Estimated by a model fitted to DFT

Crystal & Space group & System & Functional & Remark & Result \\
\hline
monoclinic Ga$_{2}$O$_{3}$ & - & iron-iron pair ($\mathrm{Fe_{Ga}}$–$\mathrm{Fe_{Ga}}$) & ML-HSE06 & - & complex binding energy for neutral pair from neutral constituents (energy cost of separating the pair) 0.1 eV \\
2H-MoS$_{2}$ & - & oxygen-selenium pair ($\mathrm{O_{S}}$–$\mathrm{Se_{S}}$) & ML-HSE06 & - & complex binding energy for Fermi level in the middle of the gap (energy cost of separating the pair) 0.01 eV \\
ordered Hf$_{0.5}$Zr$_{0.5}$O$_{2}$ & Pc & arsenic-tungsten pair ($\mathrm{As_{Hf}}$–$\mathrm{W_{Hf}}$), an ordered alloy & surrogate HSE06 & shallow levels aren't counted & charge-state transition level (3+/2+) referenced to the VBM 3.16 eV \\
4H-SiC & P6$_{3}$mc & nitrogen-tellurium pair ($\mathrm{N_{C}}$–$\mathrm{Te_{C}}$) & ML-estimated HSE06 & shallow levels aren't counted & charge-state transition level (+/0) under the CBM 0.13 eV \\
zinc blende BN & - & iron-hydrogen pair ($\mathrm{Fe_{i}}$–$\mathrm{H_{i}}$) & ML-predicted HSE06 & - & complex binding energy for Fermi level at the valence band maximum (energy cost of separating the pair) -0.84 eV \\
cubic GaP & - & bromine-fluorine pair ($\mathrm{Br_{P}}$–$\mathrm{F_{i}}$) & ML-estimated HSE06 & - & complex binding energy for neutral pair from neutral constituents (energy cost of separating the pair) 2.17 eV \\
monoclinic ZrO$_{2}$ & P2$_{1}$/c & carbon-oxygen pair ($\mathrm{C_{O}}$–$\mathrm{O_{i}}$) & ML-estimated HSE06 & - & complex binding energy for ($\mathrm{C_{O}}$–$\mathrm{O_{i}}$)′′ formed from $\mathrm{C_{O}}^{×}$ + $\mathrm{O_{i}}$′′ (energy cost of separating the pair) 1.39 eV \\
w-AlN & - & iodine-lithium pair ($\mathrm{I_{N}}$–$\mathrm{Li_{Al}}$) & ML-estimated HSE06 & - & complex binding energy for Fermi level at the valence band maximum (energy cost of separating the pair) 1.77 eV \\